Approximate values: calculated results with some random noise added.

As for vacancy-mediated nitrogen diffusion on the oxygen sublattice in bixbyite Sc2O3 (singly negative), the migration barrier for 3D diffusion with approximate HSE06 hybrid DFT comes out at 2.65 eV.
The E_c(In0.5Ga0.5As0.75P0.25) - E_c(In0.9375Ga0.0625P) for the In0.9375Ga0.0625P/In0.5Ga0.5As0.75P0.25 interface (substrate: In0.3125Ga0.6875As(001)), according to approximate HSE06 + spin-orbit coupling, is about 0.01 eV.
We report the approximate dielectric-dependent hybrid + spin-orbit coupling E_c(KTaO3) - E_c(SrZr0.5Sn0.5O3) for the SrZr0.5Sn0.5O3/KTaO3 interface (substrate: KTaO3(001)) (remark: this method failed a lab check: barrier for electrons) as -2.54 eV.
Density functional theory with approximate HSE06 + spin-orbit coupling puts the E_v(AlAs0.1875P0.8125) - E_v(In0.4375Al0.5625As) for the AlAs0.1875P0.8125/In0.4375Al0.5625As interface (substrate: Al0.0625Ga0.9375As(001)) at -0.87 eV.
We consider the Li impurity in W at T = 700 K, for which the approximate r2SCAN meta-GGA free energy of grain boundary segregation is about -0.85 eV.
Note on a Mo3Os/Cd2SeTe(110) Schottky junction (remark: this method failed its lab check): p-type Schottky barrier height with approximate r²SCAN with HSE06 band edges is 1.68 eV.
Within approximate r²SCAN+rVV10 with HSE06 band edges, the E_c(InGaN2) - E_c(FeAs2) for InGaN2(100) [wurtzite (11-20)] grown on FeAs2(010) comes to about -0.8 eV.
For reference, the approximate r2SCAN meta-GGA migration barrier for 3D diffusion for bromine hopping between interstitial positions in zinc-blende GaAs (singly positive) is about 0.80 eV.
For vanadium migration by the vacancy mechanism in Ta (Im-3m, bcc, on Ta's site, paired with a vacancy of Ta), the migration barrier for 3D diffusion expected from approximate r2SCAN meta-GGA is about 1.11 eV.
The predicted E_bind ((Al_B–Mg_B)^1+ from Al_B^0 + Mg_B^1+, > 0 is attractive) for Al on B's site next to Mg on B's site in h-BN (P63/mmc) (remark: Al_B–Mg_B(+1) has rearranged away from the named sites), using approximate r2SCAN meta-GGA, is about 1.10 eV.
The approximate r²SCAN+rVV10 with HSE06 band edges E_c(SrTa4O11) - E_c(CaCl2) for SrTa4O11(10-12) grown on CaCl2(010) is about -2.0 eV.
Modelling the carbon-hydrogen pair (C_N–H_i) in beta-Si3N4 (P63/m) with approximate HSE06 hybrid DFT, one finds that the E_bind (neutral pair from neutral constituents, > 0 is attractive) is about 4.10 eV.
Estimated E_c(AlP) - E_c(Al0.625Ga0.375P) for the Al0.625Ga0.375P/AlP interface (substrate: Al0.625Ga0.375P(001)) (approximate HSE06 + spin-orbit coupling): -0.42 eV.
For the oxygen-silicon pair (O_C–Si_C) in 4H-SiC (P63mc), approximate r2SCAN meta-GGA gives the transition level ε(0/2+) measured from the VBM as 1.05 eV.
In the case of a ZrAg/Ge(110) Schottky junction (remark: this method failed its lab check), the n-type Schottky barrier height from approximate r²SCAN with HSE06 band edges is about 0.20 eV.
Result for the carbon-copper pair (C_O–Cu_i) in low quartz (SiO2) (remark: the host may rearrange around C_O–Cu_i(-3); C_O–Cu_i(-3) may not be converged), approximate r2SCAN meta-GGA level, transition level ε(3−/1−) measured from the VBM: about 6.2 eV.
